ML-r2SCAN gives the amorphous SiO2/HfO2 interface with 3.6×10¹⁴ cations per cm² (50% Al, 50% Y) added as an oxide layer (remark: a learned potential made the glass; this method failed a lab check; the HfO2 is largely crystalline) a ΔVt of -0.17 V.